Estimates only: a machine-learned model predicted what each named method would give, and no value below is a calculation or measurement. Some random noise has been added.

Surrogate HSE | the (V_O–P_Sc) defect complex in C-type Sc2O3 | E_bind (positive means attraction) for neutral defects | 1.0 eV
Within the surrogate HSE approximation, the neutral complex binding energy for the Ca-on-Mo substitution and a vacancy on the S sublattice side by side in 1L MoS2 takes the value 2.55 eV.
The surrogate HSE value of the binding energy (positive if they attract) (between neutral defects) for the tin-antimony pair (Sn$_{B}$–Sb$_{N}$) in h-boron nitride is 2.0 eV.
For an Ag-for-Be substitution adjacent to the Hf interstitial in wurtzite beryllia, the binding energy (positive if they attract) (between neutral defects) expected from surrogate HSE is 8.0 eV.
According to surrogate HSE, the binding energy E_b (neutral defects, positive = bound) for La on Al's site next to interstitial vanadium in theta-Al2O3 (C2/m) equals about 1.20 eV.
With surrogate HSE, the E_bind (energy cost of separating the pair) for neutral pair from neutral constituents for a pair made of interstitial Cl and As substituting for P in zinc-blende GaP is -0.74 eV.
When Na on N's site next to interstitial H in Si2N2O (Cmc21) is treated with surrogate HSE, the binding energy E_b (neutral defects, positive if bound) is about 3.9 eV.
